# Estimates from a network trained on simulations

At the ML-hybrid DFT (HSE06) level, monoclinic MnP<sub>2</sub>O<sub>7</sub>(110) surface (P2<sub>1</sub>/c) (from the bulk band edges) shows an ionization potential of 10.0 eV.
At the ML-DFT (r2SCAN) level, orthorhombic Ca<sub>3</sub>MgZn<sub>4</sub>Ga<sub>2</sub> (Cmmm) shows a formation energy of -0.3 eV/atom.
According to ML-DFT (r2SCAN), a film of Ti<sub>2</sub>Pd<sub>3</sub> on diamond (001) has an interface energy of 3.3 J/m².
At the ML-DFT (r2SCAN) level, a film of GdB<sub>2</sub> on ZnO (000-1) shows an interface energy of -4.7 J/m².
At the ML-DFT (r2SCAN) level, amorphous SiO<sub>2</sub>/HfO<sub>2</sub> with a mixed-oxide dipole layer (50% Sr, 50% Ta) (remark: a learned potential made the glass; this method failed a lab check; the HfO2 is largely crystalline) shows a threshold shift of -0.64 V.
At the ML-r2SCAN with HSE06 band edges level, substitutional Cl on the O site in orthorhombic BaMgO<sub>2</sub> (Cmcm) (remark: further charges may be stable) shows a transition level above valence band (+1/0) of 4.7 eV.
According to ML-RPBE, monoclinic CoPt<sub>3</sub>Si<sub>4</sub>(011) surface (Pm) has an adsorption energy of H by RPBE of -0.6 eV.
At the ML-DD-RSH-CAM level, substitutional Br on the S site in monoclinic RuPS (P2<sub>1</sub>/c) (remark: further charges may be stable) shows a transition level above valence band (0/-1) of 0.9 eV.
According to ML-DFT (r2SCAN), orthorhombic HfIrZn (Cmcm) has a bulk modulus of 181 GPa.
At the ML-r2SCAN+rVV10 level, amorphous La–Al–Sr–O–N (23.9 at.% La, 11.7 at.% Al, 7.8 at.% Sr, 47.6 at.% O and 9.1 at.% N) (remark: a learned potential made the glass) shows a density of 5.3 g/cm³.
According to ML-DFT (r2SCAN), monoclinic K<sub>2</sub>NpSnSe<sub>4</sub> (P2/m) (at 300 K) has an isotopically pure lattice thermal conductivity of 1.3 W/(m K).
According to ML-r2SCAN+rVV10, orthorhombic ZrFe<sub>2</sub>Te<sub>2</sub>S<sub>2</sub> (Cccm) has a bulk modulus of 34 GPa.